Estimated by a model fitted to DFT

Compound  Method  Remark  Result
cubic LiZn(100) on a cubic FeSi(100) substrate  surrogate r²SCAN+rVV10  this method failed a lab check: work of separation  work of interfacial separation 2.94 J m-2
Zn(0001) on TiSi(110) (FeB structure)  surrogate r²SCAN+rVV10  this method has passed no lab check, and failed one on pairs that react  work of separation (WoS) 1.85 J m-2
P4/mmm Ba2Nb5O9(001) on I4/mcm Ta2B(001)  surrogate r²SCAN+rVV10  -  work of interfacial separation 3.16 J m-2
I41/a CaWO4(101) on Pna21 ZnSiN2(100)  surrogate r²SCAN+rVV10  -  work of interfacial separation 1.36 J m-2